Predictions of a model fitted to DFT for possibly hypothetical materials.

[ML-HSE06 with spin–orbit coupling] interface of indium arsenide with Al0.25In0.75P, coherently strained to (001)-oriented InP (remark: this method failed a lab check): valence-band offset (InAs minus In0.75Al0.25P) = 0.63 eV
[ML-r2SCAN meta-GGA] Y12Al6Bi3Sb3C8 [P-6m2, hexagonal]: elastic shear modulus = 51 GPa